Estimated by a model fitted to DFT

With estimated r2SCAN+rVV10, we obtain for V(110) on TiSi2(010) (C54 structure) (remark: this method has passed no lab check, and failed one on pairs that react) a work of separation of 4.45 J/m^2.
Calculations on I-42d CuInSe2(101) on Fm-3m PbF2(110) with estimated r2SCAN+rVV10 yield a work of separation of 0.44 J/m^2.
Calculations on tetragonal NbP(001) on rhombohedral Ti2O3(01-12) with estimated r2SCAN+rVV10 yield a work of separation of 2.7 J/m^2.
With estimated r2SCAN+rVV10, we obtain for K(110) deposited on HfN(110) (rock salt structure) (remark: this method has passed no lab check, and failed one on pairs that react) a work of separation of 1.26 J/m^2.
Calculations on tetragonal KAlF4(102) on polar orthorhombic ZrO2(210) with estimated r2SCAN+rVV10 yield a work of separation of 0.96 J/m^2.
With estimated r2SCAN+rVV10, we obtain for Ce(111) on LaGaO3(120) (orthorhombic perovskite structure) (remark: this method failed a lab check: a work of adhesion's change between two substrates) a work of separation of 2.47 J/m^2.
With estimated r2SCAN+rVV10, we obtain for cubic ZnSe(110) on orthorhombic GdScO3(001) a work of separation of 1.31 J/m^2.
With estimated r2SCAN+rVV10, we obtain for orthorhombic Ru5Si3(010) on H-phase Ti2AlN(0001) a work of separation of 5.42 J/m^2.
With estimated r2SCAN+rVV10, we obtain for Cr(110) on Re-ended ReB2(0001) (rhenium diboride structure) (remark: this method has passed no lab check, and failed one on pairs that react) a work of separation of 5.43 J/m^2.
Calculations on cubic Nb3Sn(100) on hexagonal MnAs(10-10) with estimated r2SCAN+rVV10 yield a work of separation of 2.57 J/m^2.
With estimated r2SCAN+rVV10, we obtain for tetragonal MoO2(001) on face-centered cubic Pt(100) a work of separation of 2.17 J/m^2.
With estimated r2SCAN+rVV10, we obtain for t-ZrO2(100) on tetragonal Sr3SiO5(100) a work of separation of 1.71 J/m^2.
With estimated r2SCAN+rVV10, we obtain for P6/mmm SrPd5(10-10) on Fm-3m KCl(100) (remark: this method failed a lab check: work of separation) a work of separation of 0.48 J/m^2.
With estimated r2SCAN+rVV10, we obtain for tetragonal FePt(001) on tetragonal K2PdCl4(001) (remark: this method failed a lab check: work of separation) a work of separation of 0.13 J/m^2.
Calculations on P6/mmm TiB2(10-11) on Pm-3m HoRh(110) with estimated r2SCAN+rVV10 yield a work of separation of 3.32 J/m^2.
Calculations on P6/mmm YCu5(0001) on Pm-3m Ni3Ge(111) with estimated r2SCAN+rVV10 yield a work of separation of 3.65 J/m^2.
Calculations on Pm-3m LuMg(100) on Pm-3m Ni3Si(110) with estimated r2SCAN+rVV10 yield a work of separation of 4.33 J/m^2.
Calculations on delafossite PtCoO2(0001) on hexagonal Nb3Se4(10-10) with estimated r2SCAN+rVV10 yield a work of separation of 2.95 J/m^2.
Calculations on Zn(0001) on RhSi(001) (FeSi structure) with estimated r2SCAN+rVV10 (remark: this method has passed no lab check, and failed one on pairs that react) yield a work of separation of 1.82 J/m^2.
With estimated r2SCAN+rVV10, we obtain for marcasite-type NiSb2(010) on hexagonal NbB2(10-11) a work of separation of 1.31 J/m^2.
Calculations on MgCu2-type NdPt2(111) on hexagonal BeO(0001)B with estimated r2SCAN+rVV10 (remark: this method failed a lab check: work of separation) yield a work of separation of 2.54 J/m^2.
Calculations on cubic V3Sb(110) on cubic Cu3NbSe4(110) with estimated r2SCAN+rVV10 (remark: this method failed a lab check: work of separation) yield a work of separation of 2.96 J/m^2.
With estimated r2SCAN+rVV10, we obtain for Al(001) on KBr(001) (rock salt structure) (remark: this method failed a lab check: a work of adhesion's change between two substrates) a work of separation of 0.27 J/m^2.
Calculations on tetragonal Pd4Se(100) on L12 ThRh3(111) with estimated r2SCAN+rVV10 yield a work of separation of 3.73 J/m^2.